Estimates, from a fitted model

Columns: ML-estimated rigidity modulus [GPa]; ML-estimated bulk modulus [GPa]
Cd₂Si is 33.3 63
Sr₁.₇₁La₀.₂₉RhO₄ is 49.8 130
Mn2.43Cd0.329Sr0.141Ca0.12Ga1.98Si3O12 is 80 163
Ti₂SiC is 122 179
FeMoPr is 29.1 93
Tm₀.₃₈₄Sc₀.₅₇₆P is 67 98
Ge0.9Al0.1O1.984H0.019 is 40.0 82
cubic F₃KSr (No. 221) is 22.6 43.6